Rough figures, taken from calculations and perturbed at random

Within approximate r2SCAN, nitrogen migration by the interstitial mechanism in W in Im-3m (bcc) is found to have a migration barrier (in all three dimensions) of 1.27 eV.

Within approximate HSE06, a nearest-neighbor pair of Y in place of one Hf atom and a F atom occupying an O site in polar orthorhombic HfO2 (remark: the host may rearrange around Y_Hf(+1)) is found to have a binding energy evaluated at the host's own trapped hole's level of 0.38 eV.

As on the N site paired with Ge substituting for Ga in wurtzite GaN was studied in approximate HSE06, where its binding energy for E_F pinned at the valence band's top equals -0.29 eV.

The Sr_Hf-Ta_Hf pair in HfZrO4 in Pc (an ordered alloy) was studied in approximate HSE06 (remark: the host may rearrange around Sr_Hf–Ta_Hf(+1)), where its energy released by the reaction Sr_Hf(0) + Ta_Hf(+1) → Sr_Hf–Ta_Hf(+1) equals 0.64 eV.